Surrogate-model predictions

Q: What does ML-estimated r2SCAN+rVV10 give for cubic LiTl (100) on rhombohedral RbLaO₂ (0001) (remark: this method failed a lab check: work of separation)?
A: The work of separation (WoS) is 0.35 J/m².

Task: estimate the ML-estimated r2SCAN+rVV10 result for cubic NbIr₃ (100) on hexagonal LaSeF (10-10) (remark: this method failed a lab check: work of separation).
Answer: work of separation (WoS) 0.94 J/m²

Q: What does ML-estimated r2SCAN+rVV10 give for tetragonal NbGa₃ (001) on orthorhombic V₂C (110)?
A: The work of separation (WoS) is 4.03 J/m².

Task: estimate the ML-estimated r2SCAN+rVV10 result for hexagonal TaB₂ (0001) on cubic CuAu₃ (111).
Answer: work of separation (WoS) 3.89 J/m²

Task: estimate the ML-estimated r2SCAN+rVV10 result for a film of Ni (111) on B-terminated W₂B (001) (CuAl2 type) (remark: this method has passed no lab check, and failed one on pairs that react).
Answer: interfacial cleavage energy 4.66 J/m²

Q: What does ML-estimated r2SCAN+rVV10 give for cubic ScNi₂ (111) on cubic AcH₂ (111)?
A: The work of separation (WoS) is 2.3 J/m².

Task: estimate the ML-estimated r2SCAN+rVV10 result for tetragonal TiAl (101) on tetragonal KAlF₄ (102) (remark: this method failed a lab check: work of separation).
Answer: work of separation (WoS) 0.6 J/m²

Task: estimate the ML-estimated r2SCAN+rVV10 result for Fm-3m Cu(100) on Pm-3m PbTiO3(100) (remark: this method failed a lab check: work of separation).
Answer: work of separation (WoS) 1.38 J/m²